These calculated values have been blurred a little, so none is exact.

The predicted E_seg (relative to bulk In₀.₂₅Ga₀.₇₅As) for interfacial As-site O in the In₀.₂₅Ga₀.₇₅As/GaAs(001) heterostructure (0.78×10¹⁴ per cm²), using approximate r2SCAN, is 0.09 eV.
Turning to interfacial N-site As in the Al₀.₂₅Ga₀.₇₅N/GaN(0001) heterostructure (2.85×10¹⁴ per cm²), the approximate HSE06 E_seg (relative to bulk Al₀.₂₅Ga₀.₇₅N) amounts to -0.32 eV.
Density functional theory with approximate HSE06 puts the E_seg (relative to bulk GaSb) for interfacial Sb-site N in the InAs/GaSb(001) heterostructure (1.33×10¹⁴ per cm²) at about -0.2 eV.
Modelling substitutional B on the Ge site at the GaAs/Ge(001) interface (0.78×10¹⁴ per cm²) with approximate r2SCAN, one finds that the interfacial segregation energy (Ge bulk reference) is -0.08 eV.
Q: What is the approximate HSE06 interfacial segregation energy (Si bulk reference) for F as an interstitial at the interface of Si0.5Ge0.5 on Si(111) (1.95×10¹⁴ per cm²) (remark: the alloy is an ordered stand-in)? A: about 0.04 eV.
For O in place of As at the interface of Al0.25Ga0.75As on GaAs(001) (1.56×10¹⁴ per cm²), approximate HSE06 gives the E_seg (relative to bulk Al₀.₂₅Ga₀.₇₅As) as 0.01 eV.
Going by approximate HSE06, the interfacial segregation energy (Si bulk reference) for Tl in place of Ge or Si at the interface of Si0.5Ge0.5 on Si(111) (1.95×10¹⁴ per cm²) (remark: the alloy is an ordered stand-in) should be -0.3 eV.
In this work, the interfacial segregation energy (Si bulk reference) for Si₀.₅Ge₀.₅ on (001) Si with Be substitution for either Ge or Si at the interface (0.84×10¹⁴ per cm²) (remark: the alloy is an ordered stand-in) at the approximate r2SCAN level is about -0.5 eV.
For a substitutional S impurity (As or P site) at the In₀.₅Ga₀.₅P/GaAs(001) interface (1.56×10¹⁴ per cm²), we find the approximate HSE06 E_seg (relative to bulk GaAs) to be about -0.2 eV.
For the E_seg (relative to bulk GaAs) for the GaAs/Ge(110) interface containing Cu interstitials (1.46×10¹⁴ per cm²) (remark: another sort of site lies lower), the approximate HSE06 value is about -0.23 eV.
Q: What is the approximate r2SCAN interfacial segregation energy (Ge bulk reference) for the Si₀.₅Ge₀.₅/Ge(001) interface containing O interstitials (0.78×10¹⁴ per cm²) (remark: the alloy is an ordered stand-in)? A: about -1.9 eV.
With the approximate r2SCAN functional, the E_seg (relative to bulk Si₀.₅Ge₀.₅) for the Si₀.₅Ge₀.₅/Si(001) interface containing Na interstitials (1.69×10¹⁴ per cm²) (remark: the alloy is an ordered stand-in) works out to about 0.06 eV.
The approximate r2SCAN data give the E_seg (relative to bulk GaAs) for a substitutional Be impurity (Al or Ga site) at the Al₀.₅Ga₀.₅As/GaAs(001) interface (1.56×10¹⁴ per cm²) as about -0.08 eV.
For the E_seg (relative to bulk Si₀.₂₅Ge₀.₇₅) of tellurium replacing germanium or silicon at the interface between the Ge layer and the Si₀.₂₅Ge₀.₇₅(001) substrate (1.59×10¹⁴ per cm²) (remark: the alloy is an ordered stand-in), approximate r2SCAN yields about -0.07 eV.
Question: For a substitutional Mn impurity (Al or Ga site) at the Al₀.₅Ga₀.₅As/GaAs(001) interface (1.56×10¹⁴ per cm²), what is the E_seg (relative to bulk Al₀.₅Ga₀.₅As) in approximate r2SCAN? Answer: -0.02 eV.
Note on a substitutional Sc impurity (Ga or In site) at the In₀.₂₅Ga₀.₇₅As/GaAs(001) interface (0.78×10¹⁴ per cm²): E_seg (relative to bulk GaAs) with approximate r2SCAN is about -0.21 eV.
